Machine-learning estimates, not calculations

At the ML-DFT-HSE06 level, Te on the O site adjacent to the Cr interstitial in polar orthorhombic HfO2 (Pca2_1) (remark: shallow levels aren't counted) shows an ε(3+/2+) − E_v of 2.04 eV.